Estimated by a model fitted to DFT

With ML-estimated r2SCAN+rVV10, we obtain for Fm-3m CsH(100) on I4/mmm Sr2TiO4(001) a work of separation (WoS) of 0.3 J m⁻². With ML-estimated r2SCAN+rVV10, we obtain for Sr(10-10) (P6_3/mmc) on top of MoSe2(0001) (P6_3/mmc) (remark: this method failed a lab check: work of separation) a work of separation (WoS) of 0.97 J m⁻². With ML-estimated r2SCAN+rVV10, we obtain for K2PtS2(011) (Immm) on top of Pr2O2Te(101) (I4/mmm) a work of separation (WoS) of 0.63 J m⁻². With ML-estimated r2SCAN+rVV10, we obtain for CsN3(110) (I4/mcm) on top of PbTi3O7(001) (P2_1/m) a work of separation (WoS) of 0.28 J m⁻². Calculations on Li(110)/Pb-terminated PbTiO3(100) with ML-estimated r2SCAN+rVV10 (remark: this method failed a lab check: a work of adhesion's change between two substrates) yield an interfacial cleavage energy of 1 J m⁻². With ML-estimated r2SCAN+rVV10, we obtain for WC(11-20) (P-6m2) on top of B(10-11) (R-3m) (remark: this method failed a lab check: work of separation) a work of separation (WoS) of 4.1 J m⁻². Calculations on Pm-3m ScAl3(111) on Pnma SrZnO2(100) with ML-estimated r2SCAN+rVV10 (remark: this method failed a lab check: work of separation) yield a work of separation (WoS) of 1.41 J m⁻². With ML-estimated r2SCAN+rVV10, we obtain for Mo(110) on Ta2O5(110) (B-type pentoxide structure) (remark: this method failed a lab check: a work of adhesion's change between two substrates) an interfacial cleavage energy of 1.68 J m⁻². Calculations on Im-3m Ta(100) on P63/mmc Cd(10-11) with ML-estimated r2SCAN+rVV10 yield a work of separation (WoS) of 2.78 J m⁻². Calculations on NdGa2(0001) (P6/mmm) on top of BaSiN2(010) (Cmce) with ML-estimated r2SCAN+rVV10 (remark: this method failed a lab check: work of separation) yield a work of separation (WoS) of 0.88 J m⁻². Calculations on Au(100) (Fm-3m) on top of ZrRh3(111) (Pm-3m) with ML-estimated r2SCAN+rVV10 yield a work of separation (WoS) of 3.4 J m⁻². With ML-estimated r2SCAN+rVV10, we obtain for Co2FeAl(110) (Fm-3m) on top of YSi2(10-11) (P6/mmm) a work of separation (WoS) of 2.87 J m⁻².